Surrogate-model predictions

Calculations on a Zn(10-10)/NdPt2(111) stack with ML-r2SCAN+rVV10 yield a work of interfacial separation of 2.9 J/m2. Calculations on a Hf5Si3(10-10)/HfSi2(021) stack with ML-r2SCAN+rVV10 yield a work of interfacial separation of 3.4 J/m2. With ML-r2SCAN+rVV10, we obtain for P63/mmc Zr2N2S(0001) on P-3m1 ZrS2(0001) a work of interfacial separation of 0.7 J/m2. Calculations on Cmcm ScSi(001) on P-3m1 TiSe2(0001) with ML-r2SCAN+rVV10 yield a work of interfacial separation of 1 J/m2. Calculations on Fd-3m YRh2(110) on Ibam Ba2ZnBi2(011) with ML-r2SCAN+rVV10 (remark: this method failed a lab check: work of separation) yield a work of interfacial separation of 2 J/m2. With ML-r2SCAN+rVV10, we obtain for a BaZnOS(010)/LaCuO2(01-12) stack a work of interfacial separation of 1 J/m2. With ML-r2SCAN+rVV10, we obtain for a Nb3Al2C(100)/LuPd(110) stack a work of interfacial separation of 3.1 J/m2. With ML-r2SCAN+rVV10, we obtain for Pnma Ni2Si(100) on Pm-3m CoGa(110) a work of interfacial separation of 3.4 J/m2. Calculations on a Sn(100)/Li2O(111) stack with ML-r2SCAN+rVV10 (remark: this method failed a lab check: work of separation) yield a work of interfacial separation of 0.4 J/m2. Calculations on a HfTe3(001)/FePt(100) stack with ML-r2SCAN+rVV10 yield a work of interfacial separation of 1.8 J/m2. Calculations on a hexagonal Co(10-10)/Fe2B(101) stack with ML-r2SCAN+rVV10 yield a work of interfacial separation of 4.7 J/m2. With ML-r2SCAN+rVV10, we obtain for a Ra(110)/NbB(010) stack a work of interfacial separation of 1.2 J/m2. With ML-r2SCAN+rVV10, we obtain for P-62m Pt2Ge(10-11) on Pnnm RuSb2(010) (remark: this method failed a lab check: work of separation) a work of interfacial separation of 2.1 J/m2. Calculations on Cr(110) on Ti5Si3(10−10) with ML-r2SCAN+rVV10 (remark: this method has passed no lab check, and failed one on pairs that react) yield a work of separation (WoS) of 4.5 J/m2. With ML-r2SCAN+rVV10, we obtain for a ZrIr3(111)/La2O2Se(0001) stack (remark: this method failed a lab check: work of separation) a work of interfacial separation of 1.5 J/m2. With ML-r2SCAN+rVV10, we obtain for an Ir(111)/Au(111) stack a work of interfacial separation of 3.3 J/m2.